S0.47Ga0.33Te0.2 glass by ML-r²SCAN+D3 (remark: a learned potential made the glass) → estimated band gap E_g excluding band-tail states 1.53 eV
aluminum lanthanum titanium oxynitride glass (Al0.75La0.17Ti0.08O1.12N0.28) by ML-HSE06 (remark: a learned potential made the glass) → estimated bandgap with tail states 3.82 eV